formula & space group & functional & result \\
\hline
monoclinic Ca$_{3}$La$_{2}$Sn$_{10}$Sb$_{5}$Pd$_{20}$ & No. 12 & ML-r²SCAN & DOS at E$_{F}$ 0.363 per eV per atom \\
rhombohedral AcLaSi$_{4}$Pt & No. 146 & ML-r²SCAN & DOS-weighted average phonon frequency ω$_{av}$ 194 cm^-1 \\